Estimates, from a fitted model

# ML-estimated band gap [electronvolts]; ML-estimated formation enthalpy [eV/atom]
ordered GaSn0.5Si0.5S3: 2.45 -0.78
Hg3 Na2 Te4: 1.19 -0.45
Cd0.07Mg0.93Se: 3.97 -1.5
Au2 Bi3 Br1 Se7: 0.78 -0.26
Cs3Bi2Cl0.09Br8.91: 2.61 -1.4
Co1 N2 S2 Si2: 2.56 -0.8
Cd0.99Cu0.01S: 2.41 -0.77
Ga0.92Ge1.1Li0.08Mg0.9N3: 3.74 -0.70
NaIn1.2Al1.8Se5: 2.83 -1.0
As2 Ca2 Zn1: 1.49 -1.0
P3 Sm1 Zn3: 0.59 -0.75
TlV4Se8: 0.07 -0.78
HoFe0.61Cr0.39O3: 1.89 -3.0
CsBa2SnS4Br: 3.08 -1.8
YIn3S6: 1.27 -1.1
Ag2 Be1 Ge1 Se4: 2.00 -0.40
Ti0.07V6.93O13: 0.51 -2.5
Fe1 Ge2 S14 Sm6: 1.74 -1.7
Ag1 Gd1 O2: 3.64 -2.4
Na0.1K0.9AsSe2: 1.89 -0.66
Ba1.98Sr0.02NiWO6 (Fm-3m): 3.20 -2.6
Cd1 O1 S1 Sb1: 1.94 -0.9
Fe3 H6 O14 Se2 Tl1: 2.29 -1.2
Ce4 Mn3 O12: 1.45 -3.1
Tb2CuO4: 1.52 -3.0
Al3 Li1 Rb2 Se6 (C2/c): 3.47 -1.4
Cu1.99Ag0.01S: 2.09 -0.27
CsPb0.67Ge0.33I3: 1.43 -1.0
Mg1 O9 Sr3 Ta2: 4.49 -3.3
MnW0.25Mo0.75O4: 2.52 -2.1
NiZnSe3: 0.73 -0.45
Cs0.25K2.75HPtS2Cl2O6: 2.89 -1.5